Learned estimates of DFT results for known or invented materials (not first-principles results)

crystal & space group & method & plasma frequency [eV] \\
\hline
GaIrYSr & Amm2, #38 & ML-r2SCAN & 3.37 \\
PtVTi4 & C2/m, #12 & ML-r2SCAN & 2.57 \\
Sn3Ta2Hf & P2_12_12_1, #19 & ML-r2SCAN & 3.05 \\
GaBa2SbAs & P2_1/m, #11 & ML-r2SCAN+rVV10 & 2.21 \\
Al2Pd5 & Cccm, #66 & ML-r2SCAN & 4.47 \\
Rh3La2Ca2 & R-3m, #166 & ML-r2SCAN & 3.16 \\
Sr4CuSiAu8 & I212121 & ML-r2SCAN & 3.40 \\
In2NiCr6 & P-62m, #189 & ML-r2SCAN & 2.16 \\
NpAu3 & Pm-3m & ML-r2SCAN & 4.14 \\
Bi2MgLa & P4/mmm, #123 & ML-r2SCAN+rVV10 & 5.58 \\
Sc5SbAs2P & P4/nmm, #129 & ML-r2SCAN & 2.58 \\
Hf3B2N2 & P6_3/mmc, #194 & ML-r2SCAN & 3.97 \\
Ru5B16 & Pmma, #51 & ML-r2SCAN & 2.92 \\
SnAu2As4 & I-42m, #121 & ML-r2SCAN+rVV10 & 2.65 \\
Hf2Sc3Ge3 & P6_3/mcm, #193 & ML-r2SCAN & 2.15 \\
Ag2WMg & P2/m, #10 & ML-r2SCAN & 5.49 \\
Bi2Rh2Mg & Pmmn, #59 & ML-r2SCAN & 4.07 \\
Pb4TiIr3O14 & R-3m & ML-r2SCAN & 1.61 \\
NbCu2Hf2 & P4/mbm, #127 & ML-r2SCAN & 3.52 \\
ordered Sr0.5Ca0.5Sn & Pmma, #51 & ML-r2SCAN & 2.73 \\
SnAlV6 & Pm-3, #200 & ML-r2SCAN & 1.98 \\
Rh6CaSi3Sb & P-6m2, #187 & ML-r2SCAN & 3.20 \\
Pd13Mg3Sr24Ba2 & C2/m, #12 & ML-r2SCAN & 1.79 \\
ordered V3Ga0.5Al0.5 & Amm2, #38 & ML-r2SCAN & 2.01 \\